Properties predicted by machine learning for known or invented materials

ML-r²SCAN run on Sn4As3 on Si(001) finished: interface energy = 0.64 J/m²